Estimates for ideal, clean interfaces

## Pd(111) on MgSiN2(100) (β-NaFeO2 structure)
estimated r²SCAN+rVV10 results
remark: this method failed its lab check
work of interfacial separation per unit area: 2.3 J/m^2

## fcc Cu (111) on β′-NbRu (110)
estimated r²SCAN+rVV10 results
interface separation energy: 3.95 J/m^2

## cubic Ir3Ge7 (100) on bcc Li (110)
estimated r²SCAN+rVV10 results
interface separation energy: 2.23 J/m^2

## Ccce AuSn4(001) on P213 PtAl(100)
estimated r²SCAN+rVV10 results
interface separation energy: 1.58 J/m^2

## cubic SrTiO3 (110) on monoclinic Ba3P14 (010)
estimated r²SCAN+rVV10 results
interface separation energy: 0.9 J/m^2

## orthorhombic HfSi (210) on cubic SrTe (100)
estimated r²SCAN+rVV10 results
remark: this method failed a lab check: work of separation
interface separation energy: 0.74 J/m^2

## tetragonal Mn2Au (001) on cubic CsBr (100)
estimated r²SCAN+rVV10 results
remark: this method failed a lab check: work of separation
interface separation energy: 0.37 J/m^2

## Pm-3m TbMg(111) on R-3m LiRhO2(0001)
estimated r²SCAN+rVV10 results
remark: this method failed a lab check: work of separation
interface separation energy: 2.86 J/m^2

## NaCl-type LaBi (100) on fluorite-type NiSi2 (111)
estimated r²SCAN+rVV10 results
interface separation energy: 1.36 J/m^2

## cubic GaAs (100) on tetragonal XeF2 (101)
estimated r²SCAN+rVV10 results
interface separation energy: 1.13 J/m^2

## Pnma Ca2Sn(100) on I-42d SiO2(001)
estimated r²SCAN+rVV10 results
interface separation energy: 2.74 J/m^2

## Pm-3m SrMg(100) on Pm-3m CsBr(100)
estimated r²SCAN+rVV10 results
remark: this method failed a lab check: work of separation
interface separation energy: 0.32 J/m^2